1. SrMg2Al9P2Pd3 (C2/m): ML-r²SCAN imaginary part of the dielectric function at 633 nm 19.3
2. tetragonal Ni2TiSi2 (I4/mmm): ML-r²SCAN imaginary part of the dielectric function at 633 nm 16.2
3. AuRh4S3 (Pmmn): ML-r2SCAN+rVV10 imaginary part of the dielectric function at 633 nm 22.0
4. tetragonal In2Ta12PC6Se3 (I-4m2): ML-r²SCAN imaginary part of the dielectric function at 633 nm 19.0
5. PdRh5Cu6 (P2/m): ML-r²SCAN imaginary part of the dielectric function at 633 nm 21.2
6. Ho2CuH2 (I4/mmm): ML-r²SCAN imaginary part of the dielectric function at 633 nm 6.7
7. RbMnZrSe3 (Cmcm): ML-r2SCAN+rVV10 imaginary part of the dielectric function at 633 nm 3.0
8. tetragonal Pa2NiMn (P4/mmm): ML-r²SCAN imaginary part of the dielectric function at 633 nm 26.4